amorphous Al51Si49 oxynitride with 23% N | an ML model of a learned potential | mass per unit volume: 2.7 g/cm^3
a-As–Sb–Te–S (24 at.% As, 17 at.% Sb, 29 at.% Te and 30 at.% S) | an ML model of a learned potential | mass per unit volume: 4.7 g/cm^3